Estimates for ideal, clean interfaces

| formula | functional | remark | interfacial work of separation [J/m^2] |
|---|---|---|---|
| Im3̄m Mo(100)/Pbca HfO₂(001) | estimated r²SCAN+rVV10 | this method failed a lab check: work of separation | 2.21 |
| Cmcm Nb₂B₃(010)/P6₃/mmc Zr(101̄0) | estimated r²SCAN+rVV10 | - | 4.21 |
| Cmcm NbB(001)/P6/mmm YCu₅(112̄1) | estimated r²SCAN+rVV10 | - | 3.66 |
| Pm3̄m TmTl(111)/R3̄m Y₂C(0001) | estimated r²SCAN+rVV10 | - | 1.99 |
| I4/mcm Ta5Si3(110) on I-42d AgAlTe2(110) | estimated r²SCAN+rVV10 | this method failed a lab check: work of separation | 2.17 |
| Pnnm PtGe₂(110)/P3̄m1 Ba₃MgNb₂O₉(011̄1) | estimated r²SCAN+rVV10 | this method failed a lab check: work of separation | 0.99 |
| Hf(0001)/CaF₂(111) (fluorite type) | estimated r²SCAN+rVV10 | this method failed a lab check: a work of adhesion's change between two substrates | 0.68 |
| Im-3m Ta(110) on P42/mnm SnO2(110) | estimated r²SCAN+rVV10 | this method failed a lab check: work of separation | 3.18 |
| Pm3̄m YZn(110)/Pm3̄m CsPbF₃(110) | estimated r²SCAN+rVV10 | this method failed a lab check: work of separation | 1.41 |
| P6₃/mmc TiSe(101̄0)/Pm3̄m HoHg(100) | estimated r²SCAN+rVV10 | - | 2.01 |
| Fd3̄m LaRu₂(100)/Fm3̄m Ni(100) | estimated r²SCAN+rVV10 | - | 3.77 |
| Pm3̄m YPd₃(111)/Pm3̄m SrMg(110) | estimated r²SCAN+rVV10 | - | 2.15 |
| CuZn(110) on WO3(001) (monoclinic tungsten trioxide structure) | estimated r²SCAN+rVV10 | this method failed a lab check: a work of adhesion's change between two substrates | 0.76 |
| F4̄3m ScPtSb(110)/P4/nmm LaCuOSe(100) | estimated r²SCAN+rVV10 | - | 1.15 |
| R3̄c Ti₂O₃(011̄2)/Im3̄m K(110) | estimated r²SCAN+rVV10 | - | 0.45 |
| Pnnm CaBr₂(110)/F4̄3m GaN(110) | estimated r²SCAN+rVV10 | - | 0.46 |